| Compound | Symmetry | Method | Maximum thin-film energy harvesting figure of merit [GPa] |
|---|---|---|---|
| trigonal Ni1 O6 Sb1 W1 | P312 | ML-PBEsol+U | 1.6 |
| Al15In5Ga4Te36 | P2 | ML-r²SCAN | 0.1 |